Surrogate-model predictions

ML-r²SCAN+rVV10 run on Pnma LaScO3(111) on P63/m LaBr3(10-10) finished: interfacial work of separation = 0.5 J/m2
ML-r²SCAN+rVV10 run on Fm-3m NdTe(100) on P63/mmc Mg(10-10) finished: interfacial work of separation = 0.9 J/m2
ML-r²SCAN+rVV10 run on P-3m1 ZrSe2(0001) on P63/mmc InGaO3(10-12) finished: interfacial work of separation = 0.3 J/m2
ML-r²SCAN+rVV10 run on cubic calcium(110)/cubic beryllium selenide (100) stack (remark: this method failed a lab check: work of separation) finished: interfacial work of separation = 1.4 J/m2
ML-r²SCAN+rVV10 run on Fm-3m DyH2(111) on Cmcm Pd3S(111) finished: interfacial work of separation = 2.7 J/m2
ML-r²SCAN+rVV10 run on tantalum nitride (10-10) [P-62m]/cubic cobalt(111) stack finished: interfacial work of separation = 3.9 J/m2
ML-r²SCAN+rVV10 run on hexagonal molybdenum monocarbide (11-20)/tetragonal Ta2Ni(211) stack finished: interfacial work of separation = 5.2 J/m2
ML-r²SCAN+rVV10 run on bismuth(0001) bonded to zirconia(001) (tetragonal zirconia type) (remark: this method failed a lab check: a work of adhesion's change between two substrates) finished: interfacial work of separation = 0.3 J/m2
ML-r²SCAN+rVV10 run on trigonal platinum ditelluride (0001)/rhombohedral SrSn2As2(0001) stack finished: interfacial work of separation = 0.6 J/m2
ML-r²SCAN+rVV10 run on monoclinic tantalum diarsenide (20-1)/cubic beryllium sulfide (100) stack (remark: this method failed a lab check: work of separation) finished: interfacial work of separation = 0.8 J/m2
ML-r²SCAN+rVV10 run on orthorhombic nickel monoboride (111)/trigonal zirconium disulfide (0001) stack (remark: this method failed a lab check: work of separation) finished: interfacial work of separation = 0.4 J/m2
ML-r²SCAN+rVV10 run on monoclinic Pd7Se2(100)/hexagonal Ti3Se4(10-10) stack finished: interfacial work of separation = 2.1 J/m2